Surrogate-model predictions

Task: estimate the ML-HSE06 result for Ge at a site normally held by Si next to an interstitial Li atom in α-quartz SiO2 (P3221).
Answer: complex binding energy with E_F at the valence band's top 0.02 eV

Q: What does ML-estimated HSE06 give for Zn on Al's site next to interstitial Mn in w-AlN?
A: The defect-pair binding energy for Zn_Al(-1) + Mn_i(0) → Zn_Al–Mn_i(-1) is 0.36 eV.

Q: What does ML-predicted HSE06 give for a Li atom occupying a Ti site beside C substituting for O in rutile TiO2 (P42/mnm)?
A: The reaction energy gain for C_O(+4) + Li_Ti(-3) → C_O–Li_Ti(+1) is 1.4 eV.

Task: estimate the ML-HSE06 result for the nearest-neighbour pair of one Mg atom in place of a host In atom and P on the In sublattice in bixbyite In2O3 (Ia-3).
Answer: binding energy of the complex formed via Mg_In(-1) + P_In(+2) → Mg_In–P_In(+1) 1 eV

Task: estimate the estimated HSE06 result for B on N's site next to P on B's site in bulk hexagonal BN.
Answer: energy lowering upon pairing, B_N(0) + P_B(+1) → B_N–P_B(+1) 3.87 eV

Task: estimate the surrogate HSE06 result for a single O atom replacing Ge with N on the Ge sublattice as its nearest neighbour in diamond-cubic Ge (Fd-3m).
Answer: complex binding energy for total charge 0 2.18 eV

Q: What does ML-predicted HSE06 give for a F_Si substitution beside B substituting for C in 4H-SiC?
A: The binding energy evaluated at the conduction band's bottom is 1.14 eV.

Q: What does ML-HSE06 give for B at a Ga site paired with Nb at a Ga site in beta-Ga2O3 (C2/m)?
A: The fixed-charge binding energy for B_Ga(0) + Nb_Ga(+2) → B_Ga–Nb_Ga(+2) is 0.34 eV.

Q: What does surrogate HSE06 give for Cl on O's site next to Cu on Ge's site in α-quartz GeO2 (P3121)?
A: The pair binding energy at total charge -1 is 2.97 eV.

Task: estimate the estimated HSE06 result for Hf on Ti's site next to Zr on Sr's site in antiferrodistortive SrTiO3.
Answer: binding energy (Fermi level at mid-gap) -0.02 eV

Task: estimate the ML-predicted HSE06 result for the Ta_Hf-Te_O pair in HfZrO4 (Pc) (an ordered alloy).
Answer: equilibrium binding energy at the conduction band's bottom 0.72 eV

Q: What does surrogate HSE06 give for Ca on Si's site next to Hf on Zr's site in zircon, ZrSiO4?
A: The pair binding energy (Ca_Si(-1) + Hf_Zr(0) → Ca_Si–Hf_Zr(-1)) is 0.28 eV.

Q: What does ML-estimated HSE06 give for the Li_Ga-Ni_i complex in wurtzite GaN?
A: The energy gain upon Li_Ga(-2) + Ni_i(0) → Li_Ga–Ni_i(-2) is 0.99 eV.

Task: estimate the estimated HSE06 result for the Al_O-Sb_Al pair in α-Al2O3.
Answer: association energy for Al_O(+5) + Sb_Al(+2) → Al_O–Sb_Al(+7) -2.91 eV

Q: What does estimated HSE06 give for Ag substituting for Ga and Si occupying one Ga site on neighbouring sites in cubic GaSb?
A: The binding energy of the neutral pair is 0.98 eV.

Q: What does ML-predicted HSE06 give for silver in place of one zinc atom next to a Ti_Zn substitution in wurtzite ZnO?
A: The complex binding energy, Ag_Zn(-1) + Ti_Zn(+2) → Ag_Zn–Ti_Zn(+1) is 1.11 eV.